TiCu2Al/GaN(000-1) stack by ML-r2SCAN with HSE06 band edges (remark: this method failed a lab check) => electron barrier 0.91 eV
Sr5Si3/ZnO(000-1) stack by ML-r2SCAN with HSE06 band edges (remark: this method failed a lab check) => electron barrier 0.12 eV
Y5Sn3/InGaP2(110) stack by ML-r2SCAN with HSE06 band edges (remark: this method failed a lab check) => electron barrier 0.72 eV
TaSi2/ZnO(000-1) stack by ML-r2SCAN with HSE06 band edges (remark: this method failed a lab check) => electron barrier -0.01 eV
PtSi on 6H-SiC(000-1) by ML-r2SCAN with HSE06 band edges (remark: this method failed a lab check) => electron barrier 1.24 eV
HfH2 on InGaP2(110) by ML-r2SCAN with HSE06 band edges (remark: this method failed a lab check) => electron barrier 0.71 eV
IrO2/6H-SiC(0001) stack by ML-r2SCAN with HSE06 band edges (remark: this method failed a lab check) => electron barrier 1.70 eV
PtCoO2/O-terminated diamond(001) stack by ML-r2SCAN with HSE06 band edges (remark: this method failed a lab check) => electron barrier 3.08 eV
TaNi2/ZnO(000-1) stack by ML-r2SCAN with HSE06 band edges (remark: this method failed a lab check) => electron barrier 0.22 eV
PdGe/β-Ga2O3(100) stack by ML-r2SCAN with HSE06 band edges (remark: this method failed a lab check) => electron barrier 0.65 eV
BePd/AlGaN2(000-1) stack by ML-r2SCAN with HSE06 band edges (remark: this method failed a lab check) => electron barrier 2.10 eV
Nb3Te4/Si(001) stack, with Hf segregation by ML-r2SCAN with HSE06 band edges (remark: this method failed a lab check) => electron barrier 0.34 eV
Cu2Sb on GaN(0001) by ML-r2SCAN with HSE06 band edges (remark: this method failed a lab check) => electron barrier 0.82 eV
RhPb2/Ga2AsSb(110) stack by ML-r2SCAN with HSE06 band edges (remark: this method failed a lab check) => electron barrier 0.21 eV
ScH2/GaN(000-1) stack by ML-r2SCAN with HSE06 band edges (remark: this method failed a lab check) => electron barrier 0.31 eV
V3Si/ZnO(000-1) stack by ML-r2SCAN with HSE06 band edges (remark: this method failed a lab check) => electron barrier 0.16 eV
CuAl/InAlP2(001) stack by ML-r2SCAN with HSE06 band edges (remark: this method failed a lab check) => electron barrier 1.05 eV
HfN/GaP(001) stack by ML-r2SCAN with HSE06 band edges (remark: this method failed a lab check) => electron barrier 1.13 eV
Sc2Pt/4H-SiC(000-1) stack by ML-r2SCAN with HSE06 band edges (remark: this method failed a lab check) => electron barrier 1.23 eV
Sc3RuC4/c-BN(110) stack by ML-r2SCAN with HSE06 band edges (remark: this method failed a lab check) => electron barrier 2.93 eV
LaC2/InGaAs2(001) stack by ML-r2SCAN with HSE06 band edges (remark: this method failed a lab check) => electron barrier -0.38 eV
Ti3SiC2/Si(001) stack, with Ti segregation by ML-r2SCAN with HSE06 band edges (remark: this method failed a lab check) => electron barrier 0.38 eV
Na/diamond(110) stack by ML-r2SCAN with HSE06 band edges (remark: this method failed a lab check) => electron barrier 3.69 eV
V2AlC/ZnO(10-10) stack by ML-r2SCAN with HSE06 band edges (remark: this method failed a lab check) => electron barrier -0.15 eV
Cu2Sb/AlN(0001) stack by ML-r2SCAN with HSE06 band edges (remark: this method failed a lab check) => electron barrier 2.13 eV
PdCu3/AlSb(110) stack by ML-r2SCAN with HSE06 band edges (remark: this method failed a lab check) => electron barrier 0.93 eV
HfSn/GaN(0001) stack by ML-r2SCAN with HSE06 band edges (remark: this method failed a lab check) => electron barrier 0.43 eV
Ba/CdZnTe2(001) stack by ML-r2SCAN with HSE06 band edges (remark: this method failed a lab check) => electron barrier 0.01 eV
La3S4/GaN(0001) stack by ML-r2SCAN with HSE06 band edges (remark: this method failed a lab check) => electron barrier 0.07 eV
GdB2/SiGe(110) stack by ML-r2SCAN with HSE06 band edges (remark: this method failed a lab check; 4f levels left out) => electron barrier 0.67 eV
HfH2/ZnS(110) stack by ML-r2SCAN with HSE06 band edges (remark: this method failed a lab check) => electron barrier 1.06 eV
LaC2 on H-terminated diamond(001) by ML-r2SCAN with HSE06 band edges (remark: this method failed a lab check) => electron barrier 3.62 eV